Estimates for ideal, clean interfaces

{"compound": "Pd(111)–fluorite-type SrF2(110) interface", "method": "ML-estimated r²SCAN+rVV10", "remark": "this method failed a lab check: a work of adhesion's change between two substrates", "work of separation [J/m²]": 0.58}
{"compound": "β-WP2(010)/tetragonal CsAgO(100) junction", "method": "ML-estimated r²SCAN+rVV10", "remark": "this method failed a lab check: work of separation", "work of separation [J/m²]": 1.03}